formula; symmetry; case; theory; result
Er(SeO3)Cl; Pnma; evaluated at temperature T = 300 K; ML-r²SCAN; isotopically pure lattice thermal conductivity 2.29 W/(m K)
CsCr(CO3)2; R-3; evaluated at temperature T = 300 K; ML-r2SCAN+U; isotopically pure lattice thermal conductivity 3.4 W/(m K)
K3Ca(PO4)2; C2/m; temperature: 300; ML-r²SCAN; mean lattice thermal conductivity with one isotope of each element at 300 K by the Boltzmann equation in r2SCAN 1.22 W/(m K)
Ra2YThAs5O14; C2/m; evaluated at temperature T = 300 K; ML-r²SCAN; isotopically pure lattice thermal conductivity 1.71 W/(m K)
LaZr3N5; C2/m; -; ML-r²SCAN; mean lattice thermal conductivity with one isotope of each element at 300 K by the Boltzmann equation in r2SCAN 4.8 W/(m K)
SrPbS3; Pm-3m; -; ML-r²SCAN; mean lattice thermal conductivity with one isotope of each element at 300 K by the Boltzmann equation in r2SCAN 1.30 W/(m K)
TiSiTe4; Cmc21; -; ML-r2SCAN+D4; mean lattice thermal conductivity with one isotope of each element at 300 K by the Boltzmann equation in r2SCAN 4.2 W/(m K)
Li3Ni2SbO6; C2/m; evaluated at temperature T = 300 K; ML-r2SCAN+U; isotopically pure lattice thermal conductivity 5.1 W/(m K)
MnSeO4; Pnma; evaluated at temperature T = 300 K; ML-r2SCAN+U; isotopically pure lattice thermal conductivity 1.80 W/(m K)
La5NiRe3O16; P-1; evaluated at temperature T = 300 K; ML-r2SCAN+U; isotopically pure lattice thermal conductivity 2.95 W/(m K)
Na3AlB12H16; C2; -; ML-r²SCAN; mean lattice thermal conductivity with one isotope of each element at 300 K by the Boltzmann equation in r2SCAN 0.90 W/(m K)
Be2Sn2SbP3; C2; at 300 K; ML-r2SCAN+rVV10; isotopically pure lattice thermal conductivity 26.1 W/(m K)
BaRa2Pb2CO6; P2_1/c; temperature: 300; ML-r2SCAN+rVV10; mean lattice thermal conductivity with one isotope of each element at 300 K by the Boltzmann equation in r2SCAN 0.87 W/(m K)
MgBe7Zn7HgSe14S2; P-1; evaluated at temperature T = 300 K; ML-r²SCAN; isotopically pure lattice thermal conductivity 5.0 W/(m K)
LiMgBi; P4/nmm; temperature: 300; ML-r2SCAN+rVV10; mean lattice thermal conductivity with one isotope of each element at 300 K by the Boltzmann equation in r2SCAN 4.5 W/(m K)
La2Sn2Te5; P-3m1; -; ML-r2SCAN+rVV10; mean lattice thermal conductivity with one isotope of each element at 300 K by the Boltzmann equation in r2SCAN 1.19 W/(m K)
Sr3MgZrBi2O13; Pm; evaluated at temperature T = 300 K; ML-r²SCAN; isotopically pure lattice thermal conductivity 2.79 W/(m K)
NaPrTe2; P3; evaluated at temperature T = 300 K; ML-r2SCAN+rVV10; isotopically pure lattice thermal conductivity 1.59 W/(m K)
LiAuThTe3; Imma; -; ML-r2SCAN+rVV10; mean lattice thermal conductivity with one isotope of each element at 300 K by the Boltzmann equation in r2SCAN 0.74 W/(m K)
ordered Zn0.2Cd0.8S; I-4; -; ML-r²SCAN; mean lattice thermal conductivity with one isotope of each element at 300 K by the Boltzmann equation in r2SCAN 9.3 W/(m K)
Na2MnSnSe4; P-1; temperature: 300; ML-r2SCAN+rVV10; mean lattice thermal conductivity with one isotope of each element at 300 K by the Boltzmann equation in r2SCAN 0.81 W/(m K)
Rb2Li2ZrTe7S5; P312; evaluated at temperature T = 300 K; ML-r2SCAN+rVV10; isotopically pure lattice thermal conductivity 0.49 W/(m K)
CdIr2O4; Fd-3m; -; ML-r²SCAN; mean lattice thermal conductivity with one isotope of each element at 300 K by the Boltzmann equation in r2SCAN 23.7 W/(m K)
H29C22N2; P213; -; ML-r2SCAN+rVV10; mean lattice thermal conductivity with one isotope of each element at 300 K by the Boltzmann equation in r2SCAN 1.05 W/(m K)
Sc3AsSe3; P6_3/m; evaluated at temperature T = 300 K; ML-r2SCAN+rVV10; isotopically pure lattice thermal conductivity 3.9 W/(m K)
ordered CdSe0.75S0.25; R3m; evaluated at temperature T = 300 K; ML-r²SCAN; isotopically pure lattice thermal conductivity 6.5 W/(m K)
Tm3GaO6; R-3; -; ML-r²SCAN; mean lattice thermal conductivity with one isotope of each element at 300 K by the Boltzmann equation in r2SCAN 10.7 W/(m K)
Sb2Co2O5; Pnma; evaluated at temperature T = 300 K; ML-r2SCAN+U; isotopically pure lattice thermal conductivity 2.35 W/(m K)
Li2MnSi; F-43m; temperature: 300; ML-r²SCAN; mean lattice thermal conductivity with one isotope of each element at 300 K by the Boltzmann equation in r2SCAN 7.6 W/(m K)
MnCaLaBiO6; P2_1; temperature: 300; ML-r²SCAN; mean lattice thermal conductivity with one isotope of each element at 300 K by the Boltzmann equation in r2SCAN 1.78 W/(m K)
ordered BaSr0.5Ca0.5MgSbAs; P1; evaluated at temperature T = 300 K; ML-r2SCAN+rVV10; isotopically pure lattice thermal conductivity 1.80 W/(m K)
AlSiTe3; P-31m; -; ML-r2SCAN+rVV10; mean lattice thermal conductivity with one isotope of each element at 300 K by the Boltzmann equation in r2SCAN 4.6 W/(m K)